The ML-estimated conductivity effective mass of electrons exhibited by Dy3InS6 is 0.68 m₀.